ML-GW (G0W0 from r2SCAN) gives BeSiAsP (space group #24) an estimated Eg of 1.86 eV.